Surrogate-model predictions

ML-estimated r²SCAN+rVV10 gives P4/mmm FePt(001) on top of P4_2/mnm TiO2(110) (remark: this method failed a lab check: work of separation) a work of separation of 1.91 J/m². ML-estimated r²SCAN+rVV10 gives Cmc2_1 SrBi2Ta2O9(100) on top of P4_2/nmc HfO2(001) a work of separation of 1.88 J/m². ML-estimated r²SCAN+rVV10 gives Fm-3m Co2FeAl(111) on Fm-3m Pb(100) a work of separation of 2.4 J/m². ML-estimated r²SCAN+rVV10 predicts that Cmcm CrB(021) on P63/mmc MoSe2(0001) (remark: this method failed a lab check: work of separation) has a work of separation of 1.74 J/m². ML-estimated r²SCAN+rVV10 gives Cmcm Zr3AlN(001) on top of F-43m InP(110) (remark: this method failed a lab check: work of separation) a work of separation of 2.2 J/m². ML-estimated r²SCAN+rVV10 predicts that Im-3m Ta(110) on top of Pm-3m LaPd3(111) has a work of separation of 3.54 J/m². ML-estimated r²SCAN+rVV10 gives Fm-3m Au(100) on top of Fd-3m ZnCr2O4(100) (remark: this method failed a lab check: work of separation) a work of separation of 1.34 J/m². ML-estimated r²SCAN+rVV10 gives Fd-3m YNi2(111) on top of Fm-3m PbSe(111) (remark: this method failed a lab check: work of separation) a work of separation of 2.69 J/m².